Machine-learning estimates, not calculations

| compound | space group | system | method | binding energy (positive if they attract) (Fermi level at mid-gap) [eV] |
|---|---|---|---|---|
| monoclinic HfO2 | P21/c | Si on Hf's site next to interstitial Li | estimated HSE06 | 0.9 |